the GaAs/InAlP (In content 75%) heterojunction on a (001) In₀.₈₇₅Ga₀.₁₂₅P substrate was studied in ML-HSE06+SOC (remark: this method failed a lab check), where its Ev(GaAs) - Ev(In₀.₇₅Al₀.₂₅P) equals 0.7 eV. Within ML-HSE06+SOC, the Al₀.₃₁₂₅Ga₀.₆₈₇₅As₀.₅₆₂₅P₀.₄₃₇₅/InAlP (In content 25%) heterojunction on a (001) GaAs substrate (remark: this method failed a lab check) is found to have an Ev(Al₀.₃₁₂₅Ga₀.₆₈₇₅As₀.₅₆₂₅P₀.₄₃₇₅) - Ev(In₀.₂₅Al₀.₇₅P) of 0.5 eV. Within ML-HSE06+SOC, the GaAsP (P content 6.25%)/CdMgS (Cd content 56.25%) heterojunction on a (001) GaAs substrate (remark: this method failed a lab check) is found to have an Ev(GaAs₀.₉₃₇₅P₀.₀₆₂₅) - Ev(Cd₀.₅₆₂₅Mg₀.₄₃₇₅S) of 1.8 eV. the SiGe (Ge content 78.125%)/Si heterojunction on a (110) Si substrate was studied in ML-HSE06+SOC (remark: this method failed a lab check), where its Ev(Si₀.₂₁₈₇₅Ge₀.₇₈₁₂₅) - Ev(Si) equals 0.8 eV. the In₀.₁₈₇₅Al₀.₁₂₅Ga₀.₆₈₇₅As/GaP heterojunction on a (001) GaAs substrate was studied in ML-HSE06+SOC (remark: this method failed a lab check), where its Ev(In₀.₁₈₇₅Al₀.₁₂₅Ga₀.₆₈₇₅As) - Ev(GaP) equals 0.3 eV. Within ML-HSE06+SOC, ZnS0.25Se0.75/Zn0.6875Cd0.1875Mg0.125S0.75Te0.25 on ZnSe(001) (remark: this method failed a lab check) is found to have an Ev(ZnS₀.₂₅Se₀.₇₅) - Ev(Zn₀.₆₈₇₅Cd₀.₁₈₇₅Mg₀.₁₂₅S₀.₇₅Te₀.₂₅) of -0.2 eV. Within ML-HSE06+SOC, the MgSTe (Te content 56.25%)/CdSSe (Se content 43.75%) heterojunction on a (001) InP substrate (remark: this method failed a lab check) is found to have an Ev(MgS₀.₄₃₇₅Te₀.₅₆₂₅) - Ev(CdS₀.₅₆₂₅Se₀.₄₃₇₅) of 0.5 eV. InP/In0.4375Al0.4375Ga0.125As on GaSb(001) was studied in ML-HSE06+SOC (remark: this method failed a lab check), where its Ev(InP) - Ev(In₀.₄₃₇₅Al₀.₄₃₇₅Ga₀.₁₂₅As) equals -0.2 eV. Within ML-HSE06+SOC, the In₀.₅₆₂₅Ga₀.₄₃₇₅As₀.₆₂₅P₀.₃₇₅/AlAsSb (Sb content 43.75%) heterojunction on a (001) InP substrate (remark: this method failed a lab check) is found to have an Ev(In₀.₅₆₂₅Ga₀.₄₃₇₅As₀.₆₂₅P₀.₃₇₅) - Ev(AlAs₀.₅₆₂₅Sb₀.₄₃₇₅) of 0.0 eV. the Si₀.₈₁₂₅Ge₀.₀₉₃₇₅Sn₀.₀₉₃₇₅/GaAsP (P content 31.25%) heterojunction on a (001) Si₀.₅Ge₀.₅ substrate was studied in ML-HSE06+SOC (remark: this method failed a lab check), where its Ev(Si₀.₈₁₂₅Ge₀.₀₉₃₇₅Sn₀.₀₉₃₇₅) - Ev(GaAs₀.₆₈₇₅P₀.₃₁₂₅) equals 0.2 eV. Within ML-HSE06+SOC, the Al₀.₀₆₂₅Ga₀.₉₃₇₅As₀.₅Sb₀.₅/In₀.₃₇₅Al₀.₆₂₅As₀.₈₇₅Sb₀.₁₂₅ heterojunction on a (001) InP substrate (remark: this method failed a lab check) is found to have an Ev(Al₀.₀₆₂₅Ga₀.₉₃₇₅As₀.₅Sb₀.₅) - Ev(In₀.₃₇₅Al₀.₆₂₅As₀.₈₇₅Sb₀.₁₂₅) of 0.5 eV. the ZnS₀.₁₂₅Se₀.₃₇₅Te₀.₅/Al₀.₃₁₂₅Ga₀.₆₈₇₅As₀.₆₂₅Sb₀.₃₇₅ heterojunction on a (001) In₀.₆₂₅Al₀.₃₇₅As substrate was studied in ML-HSE06+SOC (remark: this method failed a lab check), where its Ev(ZnS₀.₁₂₅Se₀.₃₇₅Te₀.₅) - Ev(Al₀.₃₁₂₅Ga₀.₆₈₇₅As₀.₆₂₅Sb₀.₃₇₅) equals -0.6 eV. HgTe/Al0.875Ga0.125As on In0.625Al0.375As(001) was studied in ML-HSE06+SOC (remark: this method failed a lab check), where its Ev(HgTe) - Ev(Al₀.₈₇₅Ga₀.₁₂₅As) equals 1.0 eV. the In₀.₁₂₅Al₀.₃₁₂₅Ga₀.₅₆₂₅As/GaAsSb (Sb content 12.5%) heterojunction on a (001) InP substrate was studied in ML-HSE06+SOC (remark: this method failed a lab check), where its Ev(In₀.₁₂₅Al₀.₃₁₂₅Ga₀.₅₆₂₅As) - Ev(GaAs₀.₈₇₅Sb₀.₁₂₅) equals -0.3 eV. Within ML-HSE06+SOC, Si0.28125Ge0.71875/Si0.75Ge0.25 on Ge(001) (remark: this method failed a lab check) is found to have an Ev(Si₀.₂₈₁₂₅Ge₀.₇₁₈₇₅) - Ev(Si₀.₇₅Ge₀.₂₅) of 0.2 eV. Within ML-HSE06+SOC, the Zn₀.₃₇₅Cd₀.₆₂₅S₀.₀₆₂₅Se₀.₉₃₇₅/Al₀.₅Ga₀.₅As₀.₄₃₇₅Sb₀.₅₆₂₅ heterojunction on a (001) InP substrate (remark: this method failed a lab check) is found to have an Ev(Zn₀.₃₇₅Cd₀.₆₂₅S₀.₀₆₂₅Se₀.₉₃₇₅) - Ev(Al₀.₅Ga₀.₅As₀.₄₃₇₅Sb₀.₅₆₂₅) of -1.2 eV. the InP/Al₀.₈₇₅Ga₀.₁₂₅As₀.₂₅Sb₀.₇₅ heterojunction on a (110) InP substrate was studied in ML-HSE06+SOC (remark: this method failed a lab check), where its Ev(InP) - Ev(Al₀.₈₇₅Ga₀.₁₂₅As₀.₂₅Sb₀.₇₅) equals -0.8 eV. Within ML-HSE06+SOC, the InGaAs (In content 25%)/ZnSe heterojunction on a (001) GaAs substrate (remark: this method failed a lab check) is found to have an Ev(In₀.₂₅Ga₀.₇₅As) - Ev(ZnSe) of 1.0 eV. the AlGaAs (Al content 50%)/SiGe (Ge content 96.875%) heterojunction on a (001) GaAs substrate was studied in ML-HSE06+SOC (remark: this method failed a lab check), where its Ev(Al₀.₅Ga₀.₅As) - Ev(Si₀.₀₃₁₂₅Ge₀.₉₆₈₇₅) equals -0.9 eV. Within ML-HSE06+SOC, the In₀.₅Ga₀.₅As₀.₆₈₇₅Sb₀.₃₁₂₅/AlSb heterojunction on a (001) In₀.₁₂₅Al₀.₈₇₅Sb substrate (remark: this method failed a lab check) is found to have an Ev(In₀.₅Ga₀.₅As₀.₆₈₇₅Sb₀.₃₁₂₅) - Ev(AlSb) of 0.3 eV. Within ML-HSE06+SOC, the Si₀.₆₈₇₅Ge₀.₂₁₈₇₅Sn₀.₀₉₃₇₅/SiGe (Ge content 46.875%) heterojunction on a (001) Si substrate (remark: this method failed a lab check) is found to have an Ev(Si₀.₆₈₇₅Ge₀.₂₁₈₇₅Sn₀.₀₉₃₇₅) - Ev(Si₀.₅₃₁₂₅Ge₀.₄₆₈₇₅) of 0.1 eV. Within ML-HSE06+SOC, the InGaAs (In content 87.5%)/MgSTe (Te content 62.5%) heterojunction on a (001) CdTe substrate (remark: this method failed a lab check) is found to have an Ev(In₀.₈₇₅Ga₀.₁₂₅As) - Ev(MgS₀.₃₇₅Te₀.₆₂₅) of 0.9 eV. the InAsP (P content 81.25%)/GaSb heterojunction on a (110) InP substrate was studied in ML-HSE06+SOC (remark: this method failed a lab check), where its Ev(InAs₀.₁₈₇₅P₀.₈₁₂₅) - Ev(GaSb) equals -1.2 eV. the In₀.₂₅Al₀.₁₈₇₅Ga₀.₅₆₂₅As/InGaP (In content 25%) heterojunction on a (001) GaAs substrate was studied in ML-HSE06+SOC (remark: this method failed a lab check), where its Ev(In₀.₂₅Al₀.₁₈₇₅Ga₀.₅₆₂₅As) - Ev(In₀.₂₅Ga₀.₇₅P) equals 0.4 eV. Al0.9375Ga0.0625P/Al0.5Ga0.5As0.75Sb0.25 on GaAs0.375P0.625(001) was studied in ML-HSE06+SOC (remark: this method failed a lab check), where its Ev(Al₀.₉₃₇₅Ga₀.₀₆₂₅P) - Ev(Al₀.₅Ga₀.₅As₀.₇₅Sb₀.₂₅) equals -1.4 eV. Within ML-HSE06+SOC, In0.3125Ga0.6875Sb/AlAs0.125Sb0.875 on In0.375Al0.625Sb(001) (remark: this method failed a lab check) is found to have an Ev(In₀.₃₁₂₅Ga₀.₆₈₇₅Sb) - Ev(AlAs₀.₁₂₅Sb₀.₈₇₅) of 0.4 eV. the GaAs/GaAsP (P content 12.5%) heterojunction on a (001) In₀.₂₇₅Al₀.₇₂₅As substrate was studied in ML-HSE06+SOC (remark: this method failed a lab check), where its Ev(GaAs) - Ev(GaAs₀.₈₇₅P₀.₁₂₅) equals 0.0 eV. the In₀.₂₅Ga₀.₇₅As₀.₃₇₅P₀.₆₂₅/AlGaAs (Al content 93.75%) heterojunction on a (110) GaAs substrate was studied in ML-HSE06+SOC (remark: this method failed a lab check), where its Ev(In₀.₂₅Ga₀.₇₅As₀.₃₇₅P₀.₆₂₅) - Ev(Al₀.₉₃₇₅Ga₀.₀₆₂₅As) equals 0.3 eV. Within ML-HSE06+SOC, the InGaAs (In content 31.25%)/Al₀.₇₅Ga₀.₂₅As₀.₃₇₅Sb₀.₆₂₅ heterojunction on a (001) InP substrate (remark: this method failed a lab check) is found to have an Ev(In₀.₃₁₂₅Ga₀.₆₈₇₅As) - Ev(Al₀.₇₅Ga₀.₂₅As₀.₃₇₅Sb₀.₆₂₅) of -0.1 eV. the InGaAs (In content 50%)/InGaP (In content 31.25%) heterojunction on a (001) In₀.₂₅Ga₀.₇₅As substrate was studied in ML-HSE06+SOC (remark: this method failed a lab check), where its Ev(In₀.₅Ga₀.₅As) - Ev(In₀.₃₁₂₅Ga₀.₆₈₇₅P) equals 0.4 eV. Within ML-HSE06+SOC, the CdTe/CdSeTe (Te content 87.5%) heterojunction on a (001) Hg₀.₅Cd₀.₅Te substrate (remark: this method failed a lab check) is found to have an Ev(CdTe) - Ev(CdSe₀.₁₂₅Te₀.₈₇₅) of 0.0 eV. Within ML-HSE06+SOC, the ZnCdS (Zn content 50%)/AlAsP (P content 31.25%) heterojunction on a (001) GaAs substrate (remark: this method failed a lab check) is found to have an Ev(Zn₀.₅Cd₀.₅S) - Ev(AlAs₀.₆₈₇₅P₀.₃₁₂₅) of -1.0 eV.